Estimated by a model fitted to DFT

## ZnTe [F-43m], Zr migration by the interstitial mechanism, zinc-blende, charge 0
estimated HSE06 results
migration barrier: 1.42 eV

## zinc-blende gallium monophosphide, Lu_i migration, +3 charge state
estimated r²SCAN results
migration barrier: 1.96 eV